Compound & Symmetry & System & Functional & Remark & Result \\
\hline
SnTa$_{3}$S$_{6}$ & P6$_{3}$/mcm & - & ML-DFT (r2SCAN) & - & bulk resistivity at room temperature 67 micro-ohm cm \\
MgAuIn & F-43m & - & ML-r²SCAN+rVV10 & - & plasma frequency 7.86 eV \\
hexagonal ruthenium (10$\bar{1}$0) deposited on cubic strontium sulfide (100), lattice match 2 & - & - & ML-r²SCAN+rVV10 & this method failed a lab check & work of separation 1.41 J/m2 \\
zirconium/β-Ga$_{2}$O$_{3}$ (001) Schottky contact & - & - & ML-r²SCAN with HSE06 band edges & this method failed a lab check & Schottky barrier Φ$_{n}$ -0.02 eV \\
BaInGaO$_{4}$ & R3m & N incorporated on the O sublattice (N$_{\mathrm{O}}$) & ML-r²SCAN with HSE06 band edges & further charges may be stable & E(0/1-) - E$_{VBM}$ 2.17 eV \\
cubic argon (110) deposited on orthorhombic BiTi$_{8}$O$_{7}$ (010) & - & - & ML-r²SCAN+rVV10 & this method failed a lab check & work of separation 0.20 J/m2 \\
a-Si-Al-B-O-N (cation ratio Si:Al:B = 48:44:8, N/(N+O) = 0.32) & - & - & ML-r²SCAN+rVV10 & a learned potential made the glass & energy of formation -2.36 eV per atom \\
Hf$_{3}$GeO$_{8}$ & I$\bar{4}$2m & Nb incorporated on the Hf sublattice (Nb$_{\mathrm{Hf}}$) & ML-hybrid DFT (HSE06) & further charges may be stable & E(0/1-) - E$_{VBM}$ 4.52 eV \\